| formula | symmetry | system | functional | remark | result |
|---|---|---|---|---|---|
| monoclinic Nb2TeO8 | #14 | (21-1) face | ML-r2SCAN meta-GGA | - | surface formation energy 0.97 J/m² |
| Ru impurity in Al at T = 700 K | - | - | ML-r2SCAN meta-GGA | - | ΔG_seg at grain boundaries -0.48 eV |
| tetragonal Zr3Ru8Al3Sn2 | #123 | (112) face | ML-r²SCAN+rVV10 | - | vacuum work function 4.41 eV |
| InxGa1−xSb (x = 0.3125)/AlxGa1−xSb (x = 0.8125) heterojunction, (001) orientation, at the in-plane lattice constant of InAs | - | - | ML-HSE06 + SOC | this method failed a lab check | conduction band offset ΔEc (positive if lower in the first layer) 0.51 eV |